A fitted model's guesses for known or invented materials (not simulated directly).

## junction between ZnxCd1−xSe (x = 0.1875) and InP on GaAs(001)
ML-HSE06 + spin-orbit coupling results
remark: this method failed a lab check
ΔE_v (Zn0.1875Cd0.8125Se relative to InP): -0.30 eV

## Mn1 Zn6 [C2/m, No. 12]
ML-r2SCAN results
formation enthalpy: 0.01 eV atom⁻¹

## Mn2 Sb1 Te1 [I-42d, No. 122], (301)-oriented surface
ML-RPBE results
ΔE_ads(OH) at the RPBE level: 0.04 eV

## ScNi2Ga/Si(111)
ML-r2SCAN with HSE06 band edges results
remark: this method failed a lab check
n-SBH: 0.29 eV

## YGa2/AlP(001)
ML-r2SCAN with HSE06 band edges results
remark: this method failed a lab check
n-SBH: 0.37 eV

## Lu1 N2 Te1 [Pnma, No. 62], (112)-oriented surface
ML-r2SCAN results
electron work function: 4.38 eV

## rubidium nickel chloride (RbNiCl3) [P63cm, No. 185]
ML-r2SCAN+U and HSE06 results
optical dielectric constant: 2.89

## Fe3 Re1 [P4/mmm, No. 123], (201)-oriented surface
ML-r2SCAN results
electron work function: 4.58 eV

## Ca3 Ga1 Zn1 [C2/m, No. 12], neutral Zn vacancy defect (v_Zn), in the zinc-rich limit
ML-r2SCAN results
formation enthalpy: 0.68 eV

## N1 P1 Sn4 Sr4 [Pmmn, No. 59]
ML-r2SCAN+rVV10 results
free-carrier plasma frequency: 2.71 eV

## Ca1 Ir2 Zr2 [Immm, No. 71]
ML-r2SCAN results
bulk elastic modulus: 120 GPa

## Ag1 F6 Ni3 O2 [P-3m1, No. 164]
ML-HSE06 results
predicted bandgap: 0.00 eV

## Ag1 Ba1 Sc1 Se3 [P21/m, No. 11], substitutional P impurity at the Se site (P_Se), under the most favorable growth conditions for the defect
ML-r2SCAN+rVV10 with HSE06 band edges results
remark: further charges may be stable
formation energy with the Fermi level at midgap: 1.13 eV

## Al1 Cu1 Se4 Zn2 [I-42m, No. 121], Zn vacancy defect (v_Zn)
ML-r2SCAN with HSE06 band edges results
remark: further charges may be stable
acceptor level (0/-) above E_v: 0.34 eV

## Li2 S4 Si1 Zn1 [I-4, No. 82], neutral Li vacancy defect (v_Li), in the lithium-rich limit
ML-r2SCAN results
formation enthalpy: 3.92 eV

## RuAl(110)/orthorhombic perovskite-type CaSnO3(001)
ML-r2SCAN+rVV10 with HSE06 band edges results
n-SBH: 0.55 eV

## Cu2 Ho1 Li1 P2 [P-3m1, No. 164], (0001)-oriented surface
ML-RPBE results
RPBE-calculated nitrogen adsorption energy ΔE_N*: 1.45 eV

## amorphous Bi61Al23Zr16 oxide
ML-r2SCAN+rVV10 results
remark: a learned potential made the glass
ρ: 7.13 g/cm^3

## Sr2VN3 [C2/c], S on N's site
ML-HSE06 results
remark: further charges may be stable
donor level (+/0) above E_v: 1.88 eV

## Ni(111) on HfC(001) (rock salt structure)
ML-r2SCAN+rVV10 results
remark: this method failed a lab check
separation work: 3.23 J/m^2

## Sr1 Te5 Zn4 [P213, No. 198]
ML-r2SCAN+U+rVV10 and HSE06 results
static dielectric constant κ: 12.2

## C2 Ga1 Nb3 Si1 V1 [P-6m2, No. 187]
ML-r2SCAN results
shear modulus G: 113 GPa

## Bi4 Ca3 Ra2 [Cmce, No. 64], (110)-oriented surface
ML-r2SCAN results
γ_surf: 0.52 J/m^2

## monolayer InSe on Cu(100)
ML-r2SCAN+rVV10 results
rigid work of separation: 0.85 J/m^2

## Ca5 Ni1 Zr1 [Cmcm, No. 63]
ML-r2SCAN results
bulk elastic modulus: 24.1 GPa

## cesium indium pyrophosphate (CsInP2O7) [P21/c, No. 14]
ML-r2SCAN+U results
bulk elastic modulus: 53 GPa

## 1L arsenene supported on Pb(110)
ML-r2SCAN+rVV10 with HSE06 band edges results
remark: this method failed a lab check
n-SBH: 0.57 eV

## Ag1 Bi1 Fr2 [Cmcm, No. 63], Bi on the Fr site (Bi_Fr), under the most favorable growth conditions for the defect
ML-r2SCAN+rVV10 with HSE06 band edges results
remark: further charges may be stable
formation energy with the Fermi level at midgap: 1.10 eV

## Ge1 Sb1 Zr1 [I4/mmm, No. 139], (001)-oriented surface
ML-RPBE results
RPBE-calculated hydrogen adsorption energy ΔE_H*: -0.01 eV

## SmSnCl7 [P21/c]
ML-r2SCAN results
hole effective mass m_p*: 9.2 mₑ

## barium pyrovanadate (Ba2V2O7) [R-3m, No. 166], Ba on the vanadium site (Ba_V)
ML-HSE06 results
remark: further charges may be stable
acceptor level (0/-) above E_v: 2.62 eV

## Pd(001)/TiO2(001) (brookite type)
ML-r2SCAN+rVV10 results
remark: this method failed a lab check
separation work: 1.34 J/m^2